Surrogate-model predictions for materials that may not exist (not simulated directly).

| formula | space group | functional | result |
|---|---|---|---|
| Sr-terminated strontium hafnate (101)–strontium(111) interface | - | ML-r²SCAN+rVV10 with HSE06 band edges | n-type Schottky barrier height 1.26 eV |
| CaPPt2Ga4 | Amm2 | ML-DFT (r2SCAN) | rigidity modulus 38.8 GPa |